* C9H10ClCuNO3P (space group P-1): ML-HSE06 estimated bandgap energy 3.23 eV
* tetragonal LiEuCl<sub>4</sub> (space group I4<sub>1</sub>/a, tetragonal): ML-HSE06 estimated bandgap energy 1.95 eV
* cubic RbCe<sub>2</sub>S<sub>6</sub> (space group I-43m, cubic): ML-HSE06 estimated bandgap energy 0.64 eV
* trigonal KNaPdF<sub>6</sub> (space group P-3, trigonal): ML-HSE06 estimated bandgap energy 4.65 eV
* AgMgCl3 (space group C2/c): ML-HSE06 estimated bandgap energy 4.38 eV
* triclinic Cs<sub>5</sub>PaCl<sub>6</sub>OF<sub>2</sub> (space group P1, triclinic): ML-HSE06 estimated bandgap energy 4.96 eV
* Li3Nb2S2Ru4PdGe3 (space group Cm): ML-HSE06 estimated bandgap energy 0.16 eV
* tetragonal InOBr (space group I4<sub>1</sub>md, tetragonal): ML-DD-RSH-CAM with spin-orbit coupling estimated bandgap energy 4.03 eV
* Mn2CaWO6 (space group I4/m): ML-GW (G₀W₀@r²SCAN) estimated bandgap energy 2.78 eV
* monoclinic CdAl<sub>2</sub>ZrN<sub>4</sub> (space group Pc, monoclinic): ML-HSE06 estimated bandgap energy 3.83 eV
* Ti2Te (space group I4/mmm): ML-HSE06 estimated bandgap energy 0.00 eV
* tetragonal BiSnO<sub>2</sub>Br (space group I4mm, tetragonal): ML-HSE06 estimated bandgap energy 2.01 eV